Compound	Theory	Remark	Formation energy [eV/atom]
amorphous Nb89Si11 alloy (density 3.284 g/cm³)	ML-r²SCAN+rVV10	a learned potential made the glass	0.3
a-Zr33C18H49 (density 1.984 g/cm³)	ML-r²SCAN+rVV10	a learned potential made the glass	-0.6
a-In0.9Zr0.1O1.308N0.162	ML-r²SCAN+rVV10	a learned potential made the glass	-1.8
a-(Al2O3)0.626(Sc2O3)0.243(HfO2)0.131	ML-r²SCAN+rVV10	a learned potential made the glass	-3.4
amorphous As39Ti9Sb20Te32	ML-r²SCAN+rVV10	a learned potential made the glass	0.0
a-Ge24Si62Sb14	ML-r²SCAN+rVV10	a learned potential made the glass	0.2
a-(ZrO2)0.63(GeO2)0.37	ML-r²SCAN+rVV10	a learned potential made the glass	-2.9
a-(Al2O3)0.567(La2O3)0.1(SiO2)0.2(HfO2)0.133	ML-r²SCAN+rVV10	a learned potential made the glass	-3.3
amorphous Mn59Ta25Al16 oxynitride with 50% N	ML-r²SCAN+rVV10	a learned potential made the glass	-1.7
a-Si3C91N6 (at.%, density 2.926 g/cm³)	ML-r²SCAN+rVV10	a learned potential made the glass	0.5
a-B29C46N25 (density 2.934 g/cm³)	ML-r²SCAN+rVV10	a learned potential made the glass	0.0
a-Zr0.75La0.25O1.206N0.446	ML-r²SCAN+rVV10	a learned potential made the glass	-3.1
a-Si56C23O11H10 (density 2.462 g/cm³)	ML-r²SCAN+rVV10	a learned potential made the glass	-0.3
a-Ta0.36La0.29Si0.26Hf0.09O1.405N0.42	ML-r²SCAN+rVV10	a learned potential made the glass	-2.9
a-Si0.67Mg0.27Ta0.06O1.485N0.184	ML-r²SCAN+rVV10	a learned potential made the glass	-2.7
a-Ge41As12Sb5Te42	ML-r²SCAN+rVV10	a learned potential made the glass	0.1
a-Mg43Ag25Se32	ML-r²SCAN+rVV10	a learned potential made the glass	-0.7
amorphous Ag49In25Ga17W9 oxide	ML-r²SCAN+rVV10	a learned potential made the glass	-1.5
a-(TeO2)0.824(Nb2O5)0.07(HfO2)0.107	ML-r²SCAN+rVV10	a learned potential made the glass	-1.6
a-(La2O3)0.326(HfO2)0.519(Al2O3)0.156	ML-r²SCAN+rVV10	a learned potential made the glass	-3.7
a-(HfO2)0.568(ZrO2)0.295(La2O3)0.136	ML-r²SCAN+rVV10	a learned potential made the glass	-3.7
a-Si21Sb22Te57	ML-r²SCAN+rVV10	a learned potential made the glass	0.0
amorphous Ta28Co27Fe19B26 alloy	ML-DFT (r2SCAN)	a learned potential made the glass	-0.1
a-B88N12 (density 1.848 g/cm³)	ML-r²SCAN+rVV10	a learned potential made the glass	0.1
a-Ni84H16 (density 1.738 g/cm³)	ML-r²SCAN+rVV10	a learned potential made the glass	0.2
amorphous Sr80Y20 oxynitride with 62% N	ML-r²SCAN+rVV10	a learned potential made the glass	-1.7
a-Sn9Ge15Sb65Se11	ML-r²SCAN+rVV10	a learned potential made the glass	0.1
amorphous Al37Zr36Nb27 oxide	ML-r²SCAN+rVV10	a learned potential made the glass	-3.3
a-Ta0.94Ba0.06O0.964N0.964	ML-r²SCAN+rVV10	a learned potential made the glass	-2.2
amorphous Ti74W17Si9 alloy	ML-DFT (r2SCAN)	a learned potential made the glass	0.0
amorphous Co81Hf16Ta3 alloy	ML-DFT (r2SCAN)	a learned potential made the glass	0.0
a-Ti63Ca9N28	ML-DFT (r2SCAN)	a learned potential made the glass	-0.9